{"formula": "P6/mmm ZrB2(0001) on Fddd RuAl2(001)", "xc": "ML-r²SCAN+rVV10 with HSE06 band edges", "remark": "this method failed a lab check", "electron Schottky barrier [eV]": 0.77}
{"formula": "MnPd (101) [P4/mmm]/NbO₂ (101) [I4₁/a] stack", "xc": "ML-r²SCAN+rVV10 with HSE06 band edges", "remark": "this method failed a lab check", "electron Schottky barrier [eV]": 0.42}
{"formula": "NbIr₃ (110) [Pm-3m]/AlN (11-20) [P6₃mc] stack, fit 3", "xc": "ML-r²SCAN+rVV10 with HSE06 band edges", "remark": "this method failed a lab check", "electron Schottky barrier [eV]": 3.00}
{"formula": "YAg (100) [Pm-3m]/MoSe₂ (0001) [P6₃/mmc] stack", "xc": "ML-r²SCAN+rVV10 with HSE06 band edges", "remark": "this method failed a lab check", "electron Schottky barrier [eV]": 0.55}